Estimated by a model fitted to DFT

surrogate HSE06 run on α-Al2O3, Cu_i defect paired with substitutional Sc on the Al site at nearest-neighbour distance finished: energy lowering upon pairing, Sc_Al(0) + Cu_i(-1) → Sc_Al–Cu_i(-1) = 1.26 eV
estimated HSE06 run on 4H-SiC (P63mc), S at a C site next to S on the C site finished: complex binding energy for total charge +2 = 0.28 eV
ML-HSE06 run on cubic In2O3, Re_In substitution beside arsenic on the oxygen site finished: binding energy (positive if they attract) (As_O(+3) + Re_In(+4) → As_O–Re_In(+7)) = -2.59 eV
ML-predicted HSE06 run on monoclinic ZrO2 (P21/c), complex of Ta in place of one Zr atom and a Cu_i interstitial finished: fixed-charge binding energy for Ta_Zr(0) + Cu_i(-1) → Ta_Zr–Cu_i(-1) = 0.38 eV